* R-3m Sr2NBr(10-14) on F-43m CdTe(110): ML-r2SCAN+rVV10 (remark: this method failed a lab check) work of separation 0.55 J/m²
* P6_3/mmc Er(10-10)/F-43m BeTe(110) junction: ML-r2SCAN+rVV10 (remark: this method failed a lab check) work of separation 1.52 J/m²